Machine-learning estimates, not calculations

- ferroelectric orthorhombic HfO2, Sn–Te complex (Sn_Hf–Te_O): ML-estimated HSE06 hybrid DFT (remark: shallow levels aren't counted) transition level below conduction band (+8/+6) 5.79 eV
- ZnTe, vacancy-mediated As diffusion on the Te sublattice, +1 charge state: ML-r2SCAN meta-GGA migration barrier 1.52 eV
- MgO, Ar_i diffusion, -2 charge state: ML-HSE06 hybrid DFT migration barrier 1.47 eV
- 2H-MoS2 in P63/mmc, Be–Cr complex (Be_i–Cr_i): ML-predicted HSE06 hybrid DFT binding energy (positive if they attract) (Fermi level at the valence band's top) -1.22 eV
- Si, Sb_i diffusion, -1 charge state: ML-HSE06 hybrid DFT migration barrier 0.85 eV
- alpha-quartz SiO2 in P3221, Hf on Si's site next to interstitial C: estimated HSE06 hybrid DFT (remark: shallow levels aren't counted) transition level above valence band (+2/+1) 2.09 eV
- C in Fd-3m, O on C's site next to Se on C's site: surrogate HSE06 hybrid DFT (remark: shallow levels aren't counted) transition level above valence band (-1/-2) 5.18 eV
- ZnO, Cl–Lu complex (Cl_O–Lu_Zn): ML-HSE06 hybrid DFT binding energy (positive if they attract) (Cl_O(+1) + Lu_Zn(+1) → Cl_O–Lu_Zn(+2)) -0.73 eV
- sapphire (Al2O3), In–Cu complex (In_Al–Cu_i): ML-estimated HSE06 hybrid DFT binding energy (positive if they attract) (In_Al(0) + Cu_i(+1) → In_Al–Cu_i(+1)) 0.15 eV
- rutile TiO2, C–Co complex (C_O–Co_i): ML-predicted HSE06 hybrid DFT binding energy (positive if they attract) (between neutral defects) 1.29 eV
- ordered Hf0.5Zr0.5O2 in Pc, Na–Si complex (Na_Hf–Si_Hf), an ordered alloy: ML-predicted HSE06 hybrid DFT (remark: shallow levels aren't counted) transition level below conduction band (0/-1) 4.53 eV
- ZrSiO4 in I41/amd, Hf on Zr's site next to Mn on Si's site: estimated HSE06 hybrid DFT binding energy (positive if they attract) (Hf_Zr(0) + Mn_Si(0) → Hf_Zr–Mn_Si(0)) 0.17 eV
- InGaZnO4 in P2/m, Sc–F complex (Sc_Ga–F_i), an ordered alloy: estimated HSE06 hybrid DFT binding energy (positive if they attract) (Sc_Ga(0) + F_i(+1) → Sc_Ga–F_i(+1)) 0.43 eV
- GaP, F–Be complex (F_P–Be_i): estimated HSE06 hybrid DFT binding energy (positive if they attract) (F_P(0) + Be_i(0) → F_P–Be_i(0)) 1.87 eV
- ordered zinc-blende Si0.5Ge0.5, Mg_i diffusion, neutral: estimated r2SCAN meta-GGA migration barrier 1.29 eV
- tetragonal ZrO2, vacancy-mediated As diffusion on the O sublattice, +1 charge state: surrogate r2SCAN meta-GGA migration barrier 2.63 eV
- hexagonal La2O3, vacancy-mediated P diffusion on the O sublattice, -1 charge state: ML-predicted r2SCAN meta-GGA migration barrier 2.69 eV
- wurtzite GaN in P63mc, C on Ga's site next to Cl on N's site: ML-HSE06 hybrid DFT binding energy (positive if they attract) (between neutral defects) 2.25 eV
- cubic Sc2O3 in Ia-3, B on Sc's site next to Na on Sc's site: ML-predicted HSE06 hybrid DFT binding energy (positive if they attract) (B_Sc(+1) + Na_Sc(0) → B_Sc–Na_Sc(+1)) 1.2 eV
- wurtzite BeO, Ga–K complex (Ga_Be–K_i): ML-estimated HSE06 hybrid DFT (remark: shallow levels aren't counted) transition level above valence band (0/-2) 7.98 eV
- 3C-SiC in F-43m, Ag on Si's site next to As on Si's site: ML-HSE06 hybrid DFT binding energy (positive if they attract) (Ag_Si(0) + As_Si(+1) → Ag_Si–As_Si(+1)) 0.11 eV
- rutile SnO2 in P42/mnm, Be on Sn's site next to Sc on Sn's site: ML-estimated HSE06 hybrid DFT binding energy (positive if they attract) (Be_Sn(0) + Sc_Sn(0) → Be_Sn–Sc_Sn(0)) 1.26 eV
- c-In2O3, F–O complex (F_i–O_i): ML-predicted HSE06 hybrid DFT binding energy (positive if they attract) (between neutral defects) 0.77 eV
- BN in F-43m, As on N's site next to Si on N's site: ML-predicted HSE06 hybrid DFT (remark: shallow levels aren't counted) transition level below conduction band (+3/+2) 5.5 eV